PtGe7O12 (Im-3), (110) surface
functional: an ML model of the study of adsorption in HSE06+D4 (starting from r2SCAN's structures)
E<sub>ads</sub>(S) from HSE06+D4: -0.2 eV

Pb<sub>7</sub>C<sub>2</sub> (P-6m2)
functional: ML-r²SCAN
predicted band gap: 0.0 eV

Cs<sub>2</sub>S<sub>2</sub>O<sub>7</sub>(010) slab (P-1), from the bulk band edges
functional: ML-HSE06
E<sub>vac</sub> − E<sub>VBM</sub>: 8.1 eV

film of NbP(101) on tetragonal ZrO<sub>2</sub>(001), coincidence cell 4
functional: ML-r2SCAN+rVV10 with HSE06 band edges
remark: this method failed a lab check
E<sub>c</sub> − E<sub>F</sub> at the interface: 1.2 eV

BiAlZn<sub>14</sub>(10-10) slab (P-6m2)
functional: ML-r²SCAN
γ<sub>surf</sub>: 0.5 J m-2

VCa<sub>5</sub>P<sub>4</sub>(111) slab (Fmmm)
functional: ML-r²SCAN
γ<sub>surf</sub>: 0.7 J m-2

Li4Ag4Sn (I4/mmm), (105) surface
functional: ML-r²SCAN
work function: 3.6 eV

Ni<sub>9</sub>Sc<sub>2</sub>B<sub>6</sub> (P6/mmm)
functional: ML-r²SCAN
compression modulus: 217 GPa

Ag<sub>2</sub>BaS<sub>2</sub>(0001)/InP(110) stack
functional: ML-r2SCAN+rVV10
remark: this method failed a lab check
W<sub>sep</sub>: 0.7 J m-2

Cr<sub>3</sub>Lu on an Al<sub>2</sub>O<sub>3</sub> substrate
functional: ML-r²SCAN
remark: a learned potential made the glass; this method failed a lab check
effective work function (EWF): 3.5 eV

Ga<sub>5</sub>Pd<sub>4</sub>Ni (P4/m)
functional: ML-r²SCAN
compression modulus: 159 GPa

interface between Ru(0001) and lithium metasilicate-structured Li<sub>2</sub>SiO<sub>3</sub>(100)
functional: ML-r2SCAN+rVV10
remark: this method failed a lab check
W<sub>sep</sub>: 0.6 J m-2

interface between Be(0001) and calcite-structured CaCO<sub>3</sub>(10−14)
functional: ML-r2SCAN+rVV10 with HSE06 band edges
E<sub>c</sub> − E<sub>F</sub> at the interface: 3.8 eV

Ti<sub>2</sub>LuDy<sub>3</sub>S<sub>10</sub> (P2<sub>1</sub>)
functional: ML-r²SCAN
modulus of rigidity: 43 GPa

BiInO3/Ba0.5Sr0.5ZrO3 on PbZrO3(001)
functional: an ML model of a dielectric-dependent hybrid+SOC
remark: this method failed a lab check
CBM of the second layer relative to the first layer: 1.1 eV

ZrY<sub>3</sub>O<sub>8</sub>(100) slab (P-1)
functional: ML-r²SCAN
γ<sub>surf</sub>: 1.0 J m-2

Al3InS2Cl6 (C2/c)
functional: ML-r²SCAN
modulus of rigidity: 5 GPa

PdCuGa<sub>8</sub>Zn (C2/m)
functional: ML-r²SCAN
modulus of rigidity: 23 GPa

Mn<sub>7</sub>Mg<sub>3</sub>Hf<sub>6</sub> (Pmm2)
functional: ML-r²SCAN
formation enthalpy: 0.0 eV/atom

CsLa(SO4)2 (P21/c), interstitial H
functional: ML-DD-RSH-CAM
remark: further charges may be stable
(-/0) thermodynamic transition level above the valence band edge: 6.3 eV

amorphous Al–Si–O–N (22.3 at.% Al, 16.1 at.% Si, 53.6 at.% O and 8 at.% N)
functional: ML-r²SCAN
remark: a learned potential made the glass
formation energy: -2.7 eV/atom

Tl<sub>2</sub>GeTe<sub>3</sub>(111) slab (P2<sub>1</sub>/c), from the bulk band edges
functional: ML-r2SCAN+rVV10
E<sub>vac</sub> − E<sub>VBM</sub>: 4.8 eV

Sr3CuAsRuS6 (P-1)
functional: ML-HSE06
predicted band gap: 1.7 eV

TlH<sub>3</sub>Br<sub>4</sub>(11-23) slab (R-3c)
functional: ML-r2SCAN+rVV10
γ<sub>surf</sub>: 0.2 J m-2